Surrogate-model predictions

With ML-r²SCAN+rVV10, we obtain for Nb3Te(110) on copper germanium telluride (010) a work of separation W_sep of 2.7 J/m2. Calculations on Ba3SnO(110) on scandium dodecaboride (110) with ML-r²SCAN+rVV10 yield a work of separation W_sep of 1.9 J/m2.